La2Au4Ga3Sb (P-4m2) was studied in ML-DFT-r2SCAN, where its volume-normalized absorption cross section of a small nanosphere in water (400–700 nm) equals 17.9 μm²/μm³.